Machine-learning estimates for known or invented materials:

Calculations on Ra2AcPaO6 (C2/m) with ML-r2SCAN shifted to the HSE06 gap yield an absorption threshold for vertical transitions at α = 1 μm⁻¹ of 5.90 eV.
Calculations on a neutral copper-site vacancy (VCu) in TiCu₃Mg₁₂ (P4/mmm) (Cu-rich) with ML-r²SCAN yield a Δμ_tot of 0.00 μ_B.